Estimates for ideal, clean interfaces

{"formula": "Mo2N(001) on a TiSe(10-10) substrate", "xc": "ML-r2SCAN+rVV10", "separation work [J/m^2]": 2}
{"formula": "PtSi(101) on a Co2MnSi(110) substrate", "xc": "ML-r2SCAN+rVV10", "separation work [J/m^2]": 3.34}
{"formula": "TaP(001) on a Mo5Ge3(100) substrate", "xc": "ML-r2SCAN+rVV10", "separation work [J/m^2]": 3.56}
{"formula": "IrGe(101) on a TaB(010) substrate", "xc": "ML-r2SCAN+rVV10", "separation work [J/m^2]": 4.89}
{"formula": "rhombohedral GeTe(11-20) on a BaF2(110) substrate", "xc": "ML-r2SCAN+rVV10", "separation work [J/m^2]": 0.28}
{"formula": "LaRh2(110) on a Si2N2O(100) substrate", "xc": "ML-r2SCAN+rVV10", "remark": "this method failed a lab check: work of separation", "separation work [J/m^2]": 3.02}
{"formula": "NbTe2(20-1) on a Be(0001) substrate", "xc": "ML-r2SCAN+rVV10", "separation work [J/m^2]": 0.48}
{"formula": "Cs(110) on a HfSe3(10-1) substrate", "xc": "ML-r2SCAN+rVV10", "remark": "this method failed a lab check: work of separation", "separation work [J/m^2]": 1.06}
{"formula": "Fm-3m Au(111) on I-42d CuGaSe2(103)", "xc": "ML-r2SCAN+rVV10", "remark": "this method failed a lab check: work of separation", "separation work [J/m^2]": 1.01}
{"formula": "V3B2(201) on a LiF(100) substrate", "xc": "ML-r2SCAN+rVV10", "remark": "this method failed a lab check: work of separation", "separation work [J/m^2]": 0.59}
{"formula": "P4/mmm TiAl(110) on P63/mmc PtSn(10-10)", "xc": "ML-r2SCAN+rVV10", "separation work [J/m^2]": 2.45}
{"formula": "Ca(111) on a TaC(001) substrate", "xc": "ML-r2SCAN+rVV10", "remark": "this method has passed no lab check, and failed one on pairs that react", "ideal work of separation (W_sep) [J/m^2]": 1.88}
{"formula": "Fm-3m Co2FeAl(110) on Fm-3m NiSi2(110)", "xc": "ML-r2SCAN+rVV10", "separation work [J/m^2]": 4.15}
{"formula": "Zr2InN(0001) on a Si2N2O(100) substrate", "xc": "ML-r2SCAN+rVV10", "remark": "this method failed a lab check: work of separation", "separation work [J/m^2]": 3.84}
{"formula": "P63/mmc Dy(10-10) on Cmcm La3TaO7(001)", "xc": "ML-r2SCAN+rVV10", "remark": "this method failed a lab check: work of separation", "separation work [J/m^2]": 2.23}
{"formula": "Ti(10-10) on a Ni3N(10-11) substrate", "xc": "ML-r2SCAN+rVV10", "separation work [J/m^2]": 5.51}